B3GaAs4 (space group I-42m), (102) face by an ML model of the study of adsorption in HSE06 (starting from r²SCAN's structures) → HSE06 ΔE_ads(H) -0.18 eV
NbCoSn3 (space group Cmcm), (131) surface by ML-RPBE → RPBE ΔE_ads(*C) 2.38 eV
Mg4Ir7C6 (space group Im-3m), (211) face by ML-RPBE → RPBE ΔE_ads(*H) -0.69 eV
ClIn4 (space group Im-3m), (110) surface by ML-RPBE → CO adsorption energy (RPBE) -0.05 eV